Neural-network predictions for materials that may not exist:

Q: What does ML-r2SCAN give for Au2 Ni1 Pd3 Pt18 (space group Pmma, orthorhombic)?
A: The bare plasma frequency ωpl is 4.71 eV.

Q: What does ML-r2SCAN give for Pd as a dilute alloying solute in ruthenium metal (space group P63/mmc, hexagonal)?
A: The solution energy relative to the elemental solute is 0.72 eV.

Task: estimate the ML-r2SCAN result for the a-SiO2/a-HfO2 heterostructure with a ternary oxide interlayer of 50 cation% Na and 50 cation% Gd (remark: a learned potential made the glass; this method failed a lab check; the HfO2 is largely crystalline).
Answer: ΔVT -1.102 V

Task: estimate the ML-r2SCAN+rVV10 with HSE06 band edges result for an orthorhombic PtF4(010)/rhombohedral Al2O3(01-12) stack.
Answer: valence band offset Ev(film) − Ev(substrate) 0.31 eV

Task: estimate the ML-r2SCAN result for In1 N2 Sc1 (space group I-42d, tetragonal).
Answer: ε_inf 6.38

Task: estimate the ML-r2SCAN result for a (11-23) slab of Si3 Sn1 Zr2 (space group P63/mmc, hexagonal).
Answer: surface formation energy 1.06 J/m2

Task: estimate the ML-r2SCAN+rVV10 result for amorphous Si81P19 oxynitride with 58% N (remark: a learned potential made the glass).
Answer: mass density (ρ) 2.83 g/cm³

Task: estimate the ML-r2SCAN result for the (111) surface of Nd4Cu3Sn8 (space group P-42m).
Answer: surface formation energy 0.91 J/m2

Q: What does ML-r2SCAN give for Ba1 S16 Ti10 (space group P-1, triclinic)?
A: The G-modulus is 40.2 GPa.

Q: What does ML-r2SCAN+rVV10 give for PtIrBr7 (space group C2221) (remark: without LO-TO splitting)?
A: The maximum zone-center phonon frequency (no LO-TO splitting) is 263 1/cm.

Q: What does ML-r2SCAN+rVV10 give for amorphous MgO-TiO2 (molar ratio 88:12) (remark: a learned potential made the glass)?
A: The elastic modulus (E) is 123 GPa.

Task: estimate the ML-r2SCAN result for a neutral N vacancy in Na7Ca12Ge2N13 (space group P1) (N-rich).
Answer: formation enthalpy 1.39 eV